Task: estimate the ML-DFT-r2SCAN result for AgZn5 in #38.
Answer: plasma frequency 7.91 eV

Task: estimate the ML-r2SCAN, from the Fermi surface result for Tc3AuAl8 in #123.
Answer: mean plasma frequency 3.74 eV